Please note that all values here are machine-learned estimates of the indicated method's results, not actual calculations or measurements. Some random noise has been added.

If you need the work of adhesion (energy per area to part the interface into relaxed surfaces, leaving the impurity where the energy is lower) for Mo(110) bonded to Mo-ended SrMoO3(001) (cubic perovskite structure) with H at a coverage of 2/3 ML in between (remark: this method has passed no lab check, and failed one on pairs that react), ML-predicted r2SCAN+rVV10 gives 1.6 J/m².
Applied to a layer of Re(0001) on a substrate of molybdenum disilicide-type MoSi2(001) with C at a dose of 9.8e14 cm^-2 sandwiched between them (remark: not checked against measurements), ML-predicted r2SCAN gives the relaxed separation energy per unit area as about 3.0 J/m².
Question: For bixbyite Sc2O3 with H occupying one O site sitting right next to a single Zn atom replacing Sc, what is the neutral binding energy (referenced to the two isolated neutral defects, positive if pairing is favoured) in ML-predicted HSE06? Answer: about 1.25 eV.
Property: energy of segregation (dopant at the optimal interface site minus dopant in the semiconductor); system: substitutional S at the interface of Si(110) with an overlayer of LaIr2 (remark: an idealized interface); ML-predicted r2SCAN value: -2.92 eV.
In this work, the pairwise binding energy for germanium containing substitutional Cd and one H atom in an interstitial position as nearest neighbours (remark: all defects neutral) at the ML-predicted HSE06 level is 2.1 eV.
Note that the ML-predicted r2SCAN work of separation (relaxed, with the impurity staying on whichever surface gives the lower energy) for the RuAl(110)/IrO2(110) (rutile structure) stack with S at 0.10 monolayer coverage between the layers (remark: not checked against measurements) is about 1.9 J/m².
When Al(111) on B-ended HfB2(0001) (aluminium diboride structure) with a sheet density of 6.7e14 F atoms per cm² between them (remark: not checked against measurements) is treated with ML-predicted r2SCAN, the work of separation after relaxation is 2.1 J/m2.
For a system consisting of an overlayer of Au(001) on GeO2(100) (rutile structure) with F at 0.44 monolayer coverage at the buried interface (remark: this method failed a lab check: a work of adhesion's change between two substrates), the ML-predicted r2SCAN+rVV10 relaxed separation work is 1.4 J/m2.
The short answer is that the ML-predicted HSE06 interstitial binding energy (relative to the existing neutral cluster and a distant neutral interstitial, positive if bound) for a single Nb interstitial bound to the SeV complex in Ge (Fd-3m) is 2.9 eV.
With ML-predicted r2SCAN, the solute segregation energy (energy with the dopant at its preferred interface site less that with it in the semiconductor) for an interface between IrSn2 and Si(110) containing one P atom in place of a host Si atom (remark: an idealized interface) is -1.0 eV.
According to ML-predicted HSE06, the neutral-interstitial binding energy for the vacancy-dopant cluster Ga4V in silicon with the W interstitial attached equals 2.2 eV.
